Task: estimate the ML-r²SCAN+rVV10 with HSE06 band edges result for a film of Nb (100) on Sb₂Te₃ (0001) (remark: this method failed a lab check).
Answer: electron Schottky barrier 0.0 eV

Q: What does ML-r²SCAN+rVV10 with HSE06 band edges give for P-3m1 SiTe2(0001) on P21/m In6S7(001) (remark: this method failed a lab check)?
A: The electron Schottky barrier is 0.4 eV.

Q: What does ML-r²SCAN+rVV10 with HSE06 band edges give for Pnnm CuSe2(010) on Fm-3m CdF2(111) (remark: this method failed a lab check)?
A: The electron Schottky barrier is 1.3 eV.

Q: What does ML-r²SCAN+rVV10 with HSE06 band edges give for a film of NdS (100) on AlN (11-20) (remark: this method failed a lab check; 4f levels left out)?
A: The electron Schottky barrier is 2.0 eV.

Task: estimate the ML-r²SCAN+rVV10 with HSE06 band edges result for Pm-3m LaMg(100) on P63mc AlN(10-10) (remark: this method failed a lab check).
Answer: electron Schottky barrier 2.4 eV

Task: estimate the ML-r²SCAN+rVV10 with HSE06 band edges result for a film of ZrAl₃ (001) on CoAsS (120) (remark: this method failed a lab check).
Answer: electron Schottky barrier 0.8 eV

Task: estimate the ML-r²SCAN+rVV10 with HSE06 band edges result for a film of In (110) on AuI (001) (remark: this method failed a lab check).
Answer: electron Schottky barrier 1.1 eV

Task: estimate the ML-r²SCAN+rVV10 with HSE06 band edges result for a film of fcc Co (110) on KAuO₂ (010) (remark: this method failed a lab check).
Answer: electron Schottky barrier 1.2 eV

Q: What does ML-r²SCAN+rVV10 with HSE06 band edges give for Im-3m Na(110) on P63mc PbI2(0001) [4H polytype] (remark: this method failed a lab check)?
A: The electron Schottky barrier is -0.4 eV.

Q: What does ML-r²SCAN+rVV10 with HSE06 band edges give for Fm-3m Pt(100) on Fddd Sc2Te3(001) (remark: this method failed a lab check)?
A: The electron Schottky barrier is 0.2 eV.

Task: estimate the ML-r²SCAN+rVV10 with HSE06 band edges result for Fm-3m Au(110) on C2/c Y2SiO5(10-1) (remark: this method failed a lab check).
Answer: electron Schottky barrier 3.2 eV

Q: What does ML-r²SCAN+rVV10 with HSE06 band edges give for Fm-3m NiSi2(111) on P42/nmc ZrO2(001) (remark: this method failed a lab check)?
A: The electron Schottky barrier is 0.9 eV.